Estimates, from a fitted model

Columns: ML-estimated Young's modulus [GPa]; ML-estimated total thermal conductivity [W/(m K)]
LaNbSn3 = 110, 3.4
Ti0.8W0.2C = 502, 29
HNi0.0784N0.9016 = 24.9, 2.8
Ta0.5V0.5C = 495, 27
TiGe = 196, 7.8
Hf0.95V0.05C0.97 = 435, 26
Sm2Ge2O7 = 154, 2.6
Ag2S0.97Se0.03 = 28.5, 0.31